Surrogate-model predictions

According to ML-r2SCAN+rVV10, the P4/mbm Hf₃Ge₂ (110)/I4/mcm Mo₅Si₃ (101) interface has a work of separation of 4.6 J/m². At the ML-r2SCAN+rVV10 level, the Fm3̄m CaS (100)/I4̄2d CuPN₂ (101) interface shows a work of separation of 1.3 J/m².